Machine-learning estimates, not calculations

crystal, method, remark, work of separation [J/m²]
trigonal La2O2S(01-11)/orthorhombic ZnSiN2(100) interface, estimated r²SCAN+rVV10, -, 1.62
cubic LaSe(100)/tetragonal HfO2(101) interface, estimated r²SCAN+rVV10, this method failed a lab check: work of separation, 1.18
fluorite-type DyH2(110)/cubic CoGa(110) interface, estimated r²SCAN+rVV10, -, 2.01
Pd(001)/scheelite-type BaWO4(001) stack, estimated r²SCAN+rVV10, this method failed a lab check: a work of adhesion's change between two substrates, 0.77
tetragonal CsN3(101)/rhombohedral RbSmSe2(10-11) interface, estimated r²SCAN+rVV10, -, 0.53
tetragonal Mo3B2(201)/tetragonal CoSn2(101) interface, estimated r²SCAN+rVV10, -, 3.3
hexagonal TaB2(10-12)/cubic InSb(110) interface, estimated r²SCAN+rVV10, this method failed a lab check: work of separation, 2.01
cubic Ba3SnO(100)/fcc Pt(110) interface, estimated r²SCAN+rVV10, -, 3.31